Predictions of a model fitted to DFT.

ML-r2SCAN+rVV10 run on (101) orthorhombic ScSbTe3 surface [Pnma, #62], from the bulk band edges finished: ionization potential = 4.75 eV
ML-DFT-HSE06 run on (102) orthorhombic Al2CaC2 surface [Pnma, #62], from the bulk band edges finished: ionization potential = 3.57 eV
ML-r2SCAN+rVV10 run on KMo4S8 [P-1], (1-10) surface, from the bulk band edges finished: ionization potential = 4.88 eV
ML-DFT-r2SCAN run on (110) tetragonal Cr2Fe2O9 surface [P4bm, #100], from the bulk band edges finished: ionization potential = 8.06 eV